Estimates, from a fitted model

Each compound, then its ML-estimated volume per atom [Å³ per atom]
Ag2Ge2O3, 14.3
RhYLaGe3, 21
Ag3Cr2Pr2KTe8, 28
FeP2W2, 13.4
RhCsF5, 17.5
Cs3Te3I, 48
Sm3(B3Ru4)2, 13.4
Zn2NaO3 (space group Cmcm, orthorhombic), 12.5
B29Te2, 8.6
BeAg2O2, 12.5
CuFeSb2O7, 11.4
STa2O6 (space group P42/mnm, tetragonal), 13.3
Lu2Ga2Fe2O9 (space group Pbam), 11.4
Gd5P3H, 22
Zn3K2As4H4S12, 22
Na2H3CO4F, 10.5
ZrH12Li4S2Cl4 (space group Cc, monoclinic), 13.9
BH9C3AsF3, 10.4
CoH6Br2N2, 12.5
La4S3F6, 17.5
Tm2S4Pd, 21
Cd4Bi2S3O16, 13.4
ErMg0.6B1.4, 15.2
Mn2Si5, 12.6